Machine-learning estimates, not calculations

| crystal | symmetry | case | functional | result |
|---|---|---|---|---|
| 4H-carborundum | P63mc | nearest-neighbor Mg_{Si}–Mn_{i} pair | ML-estimated HSE06 | binding energy (positive if they attract) (between neutral defects) 4.07 eV |
| h-boron nitride | P63/mmc | nearest-neighbor Na_{B}–H_{i} pair | estimated HSE06 | binding energy (positive if they attract) (Na_B(0) + H_i(+1) → Na_B–H_i(+1)) 2.49 eV |
| theta-aluminium oxide | - | nearest-neighbor F_{O}–Sr_{Al} pair | ML-predicted HSE06 | binding energy (positive if they attract) (between neutral defects) 6.57 eV |
| wurtzite gallium(III) nitride | P63mc | nearest-neighbor Hf_{Ga}–P_{Ga} pair | estimated HSE06 | binding energy (positive if they attract) (between neutral defects) 0.61 eV |
| monoclinic hafnium dioxide | P21/c | nearest-neighbor La_{Hf}–Va_{Hf} pair | surrogate HSE06 | binding energy (positive if they attract) (Fermi level at the conduction band's bottom) -0.21 eV |
| rhombohedral perovskite lanthanum aluminum oxide | - | nearest-neighbor In_{Al}–Mg_{La} pair | ML-estimated HSE06 | binding energy (positive if they attract) (In_Al(+1) + Mg_La(+1) → In_Al–Mg_La(+2)) 0.48 eV |
| B4 zinc(II) oxide | - | nearest-neighbor Li_{Zn}–Be_{i} pair | surrogate HSE06 | binding energy (positive if they attract) (between neutral defects) 4.26 eV |
| bixbyite indium sesquioxide | Ia-3 | nearest-neighbor Zr_{In}–Cr_{i} pair | estimated HSE06 | binding energy (positive if they attract) (Fermi level at the host's own trapped hole's level) -1.11 eV |
| diamond cubic Si | Fd-3m | Ag on Si's site next to N on Si's site | ML-HSE06 | binding energy (positive if they attract) (Ag_Si(-1) + N_Si(0) → Ag_Si–N_Si(-1)) 2 eV |
| hexagonal lanthanum(III) oxide | P-3m1 | nearest-neighbor Zr_{La}–Co_{i} pair | surrogate HSE06 | binding energy (positive if they attract) (Zr_La(+1) + Co_i(+1) → Zr_La–Co_i(+2)) 0.35 eV |
| cubic gallium(III) antimonide | - | nearest-neighbor Si_{Ga}–Y_{Ga} pair | ML-estimated HSE06 | binding energy (positive if they attract) (Si_Ga(+1) + Y_Ga(0) → Si_Ga–Y_Ga(+1)) 0.08 eV |
| rutile stannic oxide | P42/mnm | nearest-neighbor Ga_{Sn}–P_{O} pair | ML-estimated HSE06 | binding energy (positive if they attract) (Ga_Sn(-1) + P_O(+1) → Ga_Sn–P_O(0)) 1.23 eV |
| rutile TiO2 | P42/mnm | Na on Ti's site next to interstitial Be | ML-predicted HSE06 | binding energy (positive if they attract) (Na_Ti(-1) + Be_i(+2) → Na_Ti–Be_i(+1)) 0.38 eV |
| hexagonal germanium oxide | - | nearest-neighbor C_{O}–In_{Ge} pair | estimated HSE06 | binding energy (positive if they attract) (Fermi level at the conduction band's bottom) -1.45 eV |
| wurtzite BeO | P63mc | F on O's site next to Sb on Be's site | estimated HSE06 | binding energy (positive if they attract) (Fermi level at mid-gap) -0.07 eV |
| 2H-tungsten(IV) selenide | - | nearest-neighbor Ba_{W}–F_{i} pair | surrogate HSE06 | binding energy (positive if they attract) (Ba_W(-1) + F_i(-1) → Ba_W–F_i(-2)) 0.47 eV |